Surrogate-model predictions

Formula, Space group, System, Theory, Result
4H-silicon carbide, P6_3mc, Mg_Si–B_Si center, estimated HSE, association energy for E_F at the CBM (energy released on pairing) -0.86 eV
monoclinic hafnium oxide, P2_1/c, Na_Hf–In_Hf center, ML-predicted HSE, association energy for In_Hf^{×} + Na_Hf^{•} → (In_Hf–Na_Hf)^{•} (energy released on pairing) 0.63 eV
wurtzite gallium nitride, P6_3mc, O_i–Sc_Ga center, ML-predicted HSE, association energy for Sc_Ga^{×} + O_i′′ → (Sc_Ga–O_i)′′ (energy released on pairing) 0.81 eV
diamond cubic silicon, Fd-3m, Cl_i–Pd_Si center, estimated HSE, association energy for Pd_Si′ + Cl_i^{•} → (Pd_Si–Cl_i)^{×} (energy released on pairing) 1.25 eV
alpha-alumina, -, O_i–S_O center, ML-HSE, association energy for S_O^{×} + O_i^{×} → (S_O–O_i)^{×} (energy released on pairing) 0.92 eV